ScTiCu4GaTa (P4/mmm) by ML-DFT (r2SCAN) -> absorptive part ε$_{2}$ of the interband dielectric function averaged from 800 to 2500 nm 29
Cr$_{4}$AuZn$_{5}$ (P4/mmm) by ML-DFT (r2SCAN) -> absorptive part ε$_{2}$ of the interband dielectric function averaged from 800 to 2500 nm 31
Zr$_{5}$Fe$_{6}$Ag (Immm) by ML-DFT (r2SCAN) -> absorptive part ε$_{2}$ of the interband dielectric function averaged from 800 to 2500 nm 39
Sr$_{2}$IrGe (R3m) by ML-r2SCAN+rVV10 -> absorptive part ε$_{2}$ of the interband dielectric function averaged from 800 to 2500 nm 16
ScPd$_{2}$C (P4$_{2}$/mbc) by ML-DFT (r2SCAN) -> absorptive part ε$_{2}$ of the interband dielectric function averaged from 800 to 2500 nm 21
Sc$_{7}$Se$_{6}$S (R$\bar{3}$) by ML-DFT (r2SCAN) -> absorptive part ε$_{2}$ of the interband dielectric function averaged from 800 to 2500 nm 27
Ca$_{4}$Mn$_{6}$Zn$_{8}$Pd (Fmm2) by ML-DFT (r2SCAN) -> absorptive part ε$_{2}$ of the interband dielectric function averaged from 800 to 2500 nm 45
Ta$_{2}$Nb$_{3}$B$_{6}$ (Cmmm) by ML-DFT (r2SCAN) -> absorptive part ε$_{2}$ of the interband dielectric function averaged from 800 to 2500 nm 37